Estimates from a network trained on simulations for possibly hypothetical materials.

ML-r²SCAN+rVV10 with HSE06 band edges predicts that Pb(111) on LiTaO₃(11−20) has an electron barrier of 0.94 eV.
ML-r²SCAN predicts that an amorphous SiO₂/HfO₂ stack with a layer of phosphorus oxide at a cation areal density of 3.6×10¹⁴ cm⁻² (remark: a learned potential made the glass; this method failed a lab check; the HfO2 is largely crystalline) has a threshold shift of -0.478 V.
ML-r²SCAN predicts that Rb₄MoO₅ (space group Pna2₁, No. 33) has a mean linear thermal expansion at 300 K of 24.8 ppm/K.
ML-r²SCAN+rVV10 predicts that monolayer WSSe (S side down) on Sb(0001) has a unrelaxed work of separation of 0.25 J/m².